Learned estimates of DFT results (not first-principles results):

ML-r²SCAN + SOC run on GdBrI2 in Pba2, orthorhombic finished: spin splitting ΔCB = 7.9 meV
ML-r²SCAN + SOC run on Cs2ZrF6 in P42/mnm finished: spin splitting ΔCB = 0.0 meV
ML-r²SCAN + SOC run on LaScSe3 in P2_1/m, monoclinic finished: spin splitting ΔCB = 0.0 meV
ML-r²SCAN + SOC run on LaYAl2Zn2Se8 in I-4, tetragonal finished: spin splitting ΔCB = 0.2 meV
ML-r²SCAN + SOC run on sodium trivanadate in P-3m1, trigonal finished: spin splitting ΔCB = 0.0 meV
ML-r²SCAN + SOC run on Al3SF7 in C2/c finished: spin splitting ΔCB = 0.0 meV
ML-r²SCAN + SOC run on BaBi2TiS6 in R3 finished: spin splitting ΔCB = 147.0 meV
ML-r²SCAN + SOC run on SrMgOTe in Pnma, orthorhombic finished: spin splitting ΔCB = 0.0 meV
ML-r²SCAN + SOC run on Cs2Nb2CrGaBi2O12 in R3 finished: spin splitting ΔCB = 19.7 meV
ML-r²SCAN + SOC run on Ba5Sb2OS in Cmc21 finished: spin splitting ΔCB = 0.0 meV
ML-r²SCAN + SOC run on SrAc2WO7 in P21/c finished: spin splitting ΔCB = 0.0 meV
ML-r²SCAN + SOC run on KTlRe2O8 in Pmn2_1, orthorhombic finished: spin splitting ΔCB = 27.2 meV
ML-r²SCAN + SOC run on Ni2SnO6 in C2/m, monoclinic finished: spin splitting ΔCB = 0.0 meV
ML-r²SCAN + SOC run on LiP3O8 in C2/m, monoclinic finished: spin splitting ΔCB = 0.0 meV
ML-r²SCAN + SOC run on Y2SiO5 in Cmcm finished: spin splitting ΔCB = 0.0 meV
ML-r²SCAN + SOC run on LiMgGaF6 in Pc, monoclinic finished: spin splitting ΔCB = 0.0 meV
ML-r²SCAN + SOC run on Ag2(NH3)(N5)2 in P2_1/c, monoclinic finished: spin splitting ΔCB = 0.0 meV
ML-r²SCAN + SOC run on Lu2Sc2Ta3SbO16 in P-1, triclinic finished: spin splitting ΔCB = 0.0 meV
ML-r²SCAN + SOC run on ZnPdScF7 in P1, triclinic finished: spin splitting ΔCB = 2.0 meV
ML-r²SCAN + SOC run on Rb6La4Y4Se15 in C2/m finished: spin splitting ΔCB = 0.0 meV
ML-r²SCAN + SOC run on O8Cl16Au2N8Zn in C2/m, monoclinic finished: spin splitting ΔCB = 0.0 meV
ML-r²SCAN + SOC run on Li5CoCl8 in Cmmm, orthorhombic finished: spin splitting ΔCB = 0.0 meV
ML-r²SCAN + SOC run on KZn(HSeO3)2Cl in P2/c finished: spin splitting ΔCB = 0.0 meV
ML-r²SCAN + SOC run on Ac2MgTiO6 in R-3, rhombohedral finished: spin splitting ΔCB = 0.0 meV
ML-r²SCAN + SOC run on K2CdGeSe4 in Fddd, orthorhombic finished: spin splitting ΔCB = 0.0 meV
ML-r²SCAN + SOC run on K4MgU3O12 in Cc, monoclinic finished: spin splitting ΔCB = 10.7 meV
ML-r²SCAN + SOC run on Li3AlTe3 in P2_1/c, monoclinic finished: spin splitting ΔCB = 0.0 meV
ML-r²SCAN + SOC run on FrBaSbS4 in P2_1/m, monoclinic finished: spin splitting ΔCB = 0.0 meV
ML-r²SCAN + SOC run on NaAgCaCl4 in Imma finished: spin splitting ΔCB = 0.0 meV
ML-r²SCAN + SOC run on MgCo3S4 in P4_2/m, tetragonal finished: spin splitting ΔCB = 0.0 meV
ML-r²SCAN + SOC run on Ca2HgO2Cl2 in C2/m, monoclinic finished: spin splitting ΔCB = 0.0 meV
ML-r²SCAN + SOC run on K2PdTeO6 in Fm-3m, cubic finished: spin splitting ΔCB = 0.0 meV